Estimated by a model fitted to DFT

We ran surrogate HSE06 on Si on O's site next to interstitial Cr in baddeleyite (ZrO2) (remark: shallow levels aren't counted) and found that its (+5/+4) level measured from the valence band maximum is 2.37 eV.
When Te on O's site next to a vacancy of Hf in hafnon (HfSiO4) is calculated with ML-estimated HSE06 (remark: shallow levels aren't counted), the thermodynamic charge transition level (+3/+2) from the valence band is 0.54 eV.
When the nearest-neighbour configuration of the C_N substitutional defect and one C atom in place of a host N atom in beta-Si3N4 is calculated with ML-predicted HSE06 (remark: shallow levels aren't counted), the transition level above valence band (+1/0) is 1 eV.
When tellurium in place of one arsenic atom next to a Cl_i interstitial in zinc-blende GaAs is calculated with ML-predicted HSE06 (remark: shallow levels aren't counted), the +2/0 charge-state transition energy above the VBM is 0.35 eV.